| Formula | Symmetry | System | Functional | Remark | Result |
|---|---|---|---|---|---|
| TiAl3-type NbGa<sub>3</sub>(101)/tetragonal HgCdTe<sub>2</sub>(112) [zincblende (110)] | - | - | ML-r²SCAN+rVV10 with HSE06 band edges | this method failed a lab check | Schottky barrier Φ<sub>n</sub> -0.34 eV |
| AuGaSe2 | I-42d | Ga vacancy, in the growth that favours it most | ML-r²SCAN with HSE06 band edges | further charges may be stable | formation energy (E<sub>F</sub> = E<sub>g</sub>/2) 1.26 eV |
| (210) CoLi surface | Pm-3m | - | ML-r2SCAN meta-GGA | - | WF 3.10 eV |
| amorphous silicon-tellurium-selenium-sulfur (12 at.% Si, 76 at.% Te, 4 at.% Se and 8 at.% S) | - | - | ML-r²SCAN+D3 | a learned potential made the glass | ΔE<sub>f</sub> 0.02 eV atom⁻¹ |
| Sc<sub>3</sub>Mg<sub>4</sub>La<sub>2</sub>Si<sub>2</sub>O<sub>16</sub> | Pc | - | ML-PBEsol+U | without LO-TO splitting | ω<sub>max</sub>(Γ) 893 cm^-1 |
| MgRb<sub>4</sub>Ge<sub>6</sub>P<sub>22</sub> | P1 | - | ML-HSE06 hybrid DFT | - | estimated bandgap energy 2.31 eV |
| NaTa3O8 | I-42m | - | ML-HSE06 hybrid DFT | - | ion-clamped dielectric constant 4.37 |
| a-Si<sub>30.5</sub>Te<sub>5</sub>O<sub>51.6</sub>N<sub>12.9</sub> | - | - | ML-r2SCAN meta-GGA | a learned potential made the glass | static relative permittivity ε<sub>r</sub> 5.78 |
| CoFe<sub>2</sub>O<sub>4</sub> (cobalt ferrite) | Fd-3m | (110) surface | ML-r²SCAN+U+rVV10 | - | E<sub>surf</sub> 1.76 J m-2 |
| MoNb<sub>2</sub>B<sub>6</sub> | P6/mmm | - | ML-r2SCAN meta-GGA | - | plasma energy 7.19 eV |
| Cs2ThBrCl5 | P1 | - | ML-HSE06 hybrid DFT | - | estimated bandgap energy 5.95 eV |
| Bi(SeO3)Cl | Pnma | - | ML-r2SCAN meta-GGA | without LO-TO splitting | ω<sub>max</sub>(Γ) 825 cm^-1 |
| a-Si<sub>15.4</sub>Ti<sub>10.1</sub>Al<sub>5.4</sub>Zn<sub>5</sub>O<sub>64.1</sub> | - | - | ML-r²SCAN+rVV10 | a learned potential made the glass | Young's modulus of elasticity 81 GPa |
| H<sub>12</sub>Ru<sub>2</sub>C<sub>12</sub>N<sub>6</sub>O<sub>17</sub> | P2/m | interstitial O (O<sub>i</sub>) | ML-HSE06 hybrid DFT | further charges may be stable | (+/0) charge transition level above the VBM 0.46 eV |
| MnV<sub>3</sub> | Pm-3n | one manganese and one vanadium atom with their lattice sites swapped, charge: 0 | ML-r2SCAN meta-GGA | - | defect formation energy E<sub>form</sub> of a closely spaced antisite pair 0.63 eV |
| AcCsSiO<sub>4</sub> | Immm | - | ML-r2SCAN meta-GGA | - | average linear thermal expansivity at room temperature 11.4 ×10⁻⁶ K⁻¹ |